Machine-learning estimates, not calculations

[ML-r2SCAN+rVV10] P63/mmc Zr(10-10) on Pnnm PtGe2(010): interfacial work of separation = 3.35 J m⁻²
[ML-r2SCAN+rVV10] cubic NiSi₂ (110)/cubic Ir (111) stack: interfacial work of separation = 4.38 J m⁻²